Formula, Functional, Remark, Young's modulus of elasticity [GPa]
amorphous Se52Si48, ML-r²SCAN+rVV10, a learned potential made the glass, 25.4
a-Co32Nb23Zr45, ML-r²SCAN, a learned potential made the glass; the modulus is about 15% above a fully relaxed glass's, 87
amorphous Si66Al34 oxynitride with 59% N, ML-r²SCAN+rVV10, a learned potential made the glass, 191
melt-quenched amorphous Ge43S29Si28, ML-r²SCAN+rVV10, a learned potential made the glass, 67
amorphous Al71Ca29 oxide, ML-r²SCAN+rVV10, a learned potential made the glass, 108
melt-quenched amorphous Hf0.83Ge0.12W0.05O2.05, ML-r²SCAN+rVV10, a learned potential made the glass, 128
melt-quenched amorphous In0.53Zn0.25Sn0.22O1.485, ML-r²SCAN+rVV10, a learned potential made the glass, 110
melt-quenched amorphous Si0.62B0.28P0.1O1.91, ML-r²SCAN+rVV10, a learned potential made the glass, 49.4